These calculated values have been blurred a little, so none is exact

## Ge, In-In pair (In<sub>Ge</sub>–In<sub>Ge</sub>)
approximate HSE results
binding energy (positive if they attract) (In_Ge(-1) + In_Ge(-1) + 2 h⁺ → In_Ge–In_Ge(0)): 0.42 eV

## β-Si<sub>3</sub>N<sub>4</sub>, O-Al pair (O<sub>i</sub>–Al<sub>Si</sub>)
approximate HSE results
remark: the host may rearrange around Al_Si–O_i(-3); the host may rearrange around O_i(-2)
binding energy (positive if they attract) (Al_Si(-1) + O_i(-2) → Al_Si–O_i(-3)): -0.6 eV

## bixbyite Y<sub>2</sub>O<sub>3</sub>, Zr-Hf pair (Zr<sub>Y</sub>–Hf<sub>Y</sub>)
approximate HSE results
binding energy (positive if they attract) (Fermi level at the host's own trapped hole's level): -0.15 eV

## monoclinic ordered Hf<sub>0.5</sub>Zr<sub>0.5</sub>O<sub>2</sub> (space group Pc), Y-F pair (Y<sub>Zr</sub>–F<sub>O</sub>), alloy in an ordered configuration
approximate HSE results
binding energy (positive if they attract) (Fermi level at mid-gap): 0.42 eV

## theta-Al<sub>2</sub>O<sub>3</sub>, vacancy-Si pair (V<sub>O</sub>–Si<sub>Al</sub>)
approximate HSE results
binding energy (positive if they attract) (Si_Al(+1) + v_O(0) → Si_Al–v_O(+1)): -0.19 eV

## 4H-SiC, Al-Al pair (Al<sub>Si</sub>–Al<sub>Si</sub>)
approximate HSE results
binding energy (positive if they attract) (Fermi level at the valence band's top): 0.43 eV

## AlN, Hf-B pair (Hf<sub>Al</sub>–B<sub>Al</sub>)
approximate HSE results
binding energy (positive if they attract) (B_Al(+1) + Hf_Al(+1) → B_Al–Hf_Al(+2)): -0.37 eV

## GaN, N-In pair (N<sub>i</sub>–In<sub>Ga</sub>)
approximate HSE results
binding energy (positive if they attract) (In_Ga(0) + N_i(+2) → In_Ga–N_i(+2)): -0.33 eV

## GaP, O-O pair (O<sub>P</sub>–O<sub>P</sub>)
approximate HSE results
binding energy (positive if they attract) (Fermi level at the conduction band's bottom): 0.27 eV

## monoclinic InGaZnO<sub>4</sub> (space group P2/m), Sn-N pair (Sn<sub>In</sub>–N<sub>O</sub>), alloy in an ordered configuration
approximate HSE results
binding energy (positive if they attract) (N_O(0) + Sn_In(+1) → N_O–Sn_In(+1)): -0.63 eV

## zinc-blende Si<sub>0.5</sub>Ge<sub>0.5</sub> (space group F-43m), vacancy-P pair (V<sub>Si</sub>–P<sub>Ge</sub>), alloy in an ordered configuration
approximate HSE results
binding energy (positive if they attract) (P_Ge(+1) + v_Si(-2) → P_Ge–v_Si(-1)): 0.89 eV

## Si, Pt-Bi pair (Pt<sub>Si</sub>–Bi<sub>Si</sub>)
approximate HSE results
binding energy (positive if they attract) (Bi_Si(+1) + Pt_Si(-1) → Bi_Si–Pt_Si(0)): 0.51 eV

## alpha-quartz SiO<sub>2</sub> (space group P3<sub>2</sub>21), S-Hf pair (S<sub>O</sub>–Hf<sub>Si</sub>)
approximate HSE results
remark: Hf_Si–S_O(+3) may not be converged; S_O(+2) may not be converged; the host may rearrange around S_O(+2)
binding energy (positive if they attract) (Hf_Si(0) + S_O(+2) + h⁺ → Hf_Si–S_O(+3)): 3.01 eV

## monoclinic HfO<sub>2</sub>, F-Ba pair (F<sub>O</sub>–Ba<sub>Hf</sub>)
approximate HSE results
remark: the host may rearrange around Ba_Hf–F_O(+2); a lower state of Ba_Hf–F_O(+2) may be missing; the host may rearrange around Ba_Hf(+1); a lower state of Ba_Hf(+1) may be missing
binding energy (positive if they attract) (Ba_Hf(+1) + F_O(+1) → Ba_Hf–F_O(+2)): 0.59 eV

## β-Ga<sub>2</sub>O<sub>3</sub> (space group C2/m), H-C pair (H<sub>i</sub>–C<sub>O</sub>)
approximate HSE results
binding energy (positive if they attract) (C_O(-2) + H_i(+1) → C_O–H_i(-1)): 2.72 eV

## ZnO, S-Li pair (S<sub>O</sub>–Li<sub>Zn</sub>)
approximate HSE results
remark: Li_Zn probably holds its hole too weakly here; the host may rearrange around S_O(+2)
binding energy (positive if they attract) (Li_Zn(-1) + S_O(+2) → Li_Zn–S_O(+1)): 2.05 eV

## c-In<sub>2</sub>O<sub>3</sub>, O-Ga pair (O<sub>i</sub>–Ga<sub>In</sub>)
approximate HSE results
binding energy (positive if they attract) (Fermi level at the host's own trapped hole's level): 0.8 eV

## cubic CaF<sub>2</sub>, O-Na pair (O<sub>F</sub>–Na<sub>Ca</sub>)
approximate HSE results
binding energy (positive if they attract) (Na_Ca(-1) + O_F(-1) → Na_Ca–O_F(-2)): -1 eV

## molybdenite (MoS<sub>2</sub>) (space group P6<sub>3</sub>/mmc), O-F pair (O<sub>S</sub>–F<sub>S</sub>)
approximate HSE results
binding energy (positive if they attract) (F_S(0) + O_S(0) → F_S–O_S(0)): 0.5 eV

## cubic C (space group Fd-3m), Si-P pair (Si<sub>C</sub>–P<sub>C</sub>)
approximate HSE results
remark: the host may rearrange around P_C–Si_C(-3)
binding energy (positive if they attract) (P_C(0) + Si_C(0) + 3 e⁻ → P_C–Si_C(-3)): -0.94 eV

## monoclinic ZrO2 (space group P21/c), La on Zr's site next to Sc on Zr's site
approximate HSE results
remark: the host may rearrange around La_Zr–Sc_Zr(0)
binding energy (positive if they attract) (between neutral defects): 1.66 eV

## ZnSe, N-Cl pair (N<sub>Se</sub>–Cl<sub>Se</sub>)
approximate HSE results
binding energy (positive if they attract) (between neutral defects): 2.74 eV

## hexagonal La<sub>2</sub>O<sub>3</sub> (space group P-3m1), vacancy-Ge pair (V<sub>La</sub>–Ge<sub>La</sub>)
approximate HSE results
remark: the host may rearrange around Ge_La–v_La(-4); Ge_La–v_La(-4) may not be converged; Ge_La–v_La can rearrange into a lower defect
binding energy (positive if they attract) (Ge_La(-1) + v_La(-3) → Ge_La–v_La(-4)): -0.12 eV

## antiferrodistortive SrTiO<sub>3</sub>, H-H pair (H<sub>i</sub>–H<sub>i</sub>)
approximate HSE results
remark: sensitive to the host's soft mode; the perfect host can distort, which the reference lacks
binding energy (positive if they attract) (between neutral defects): 0.04 eV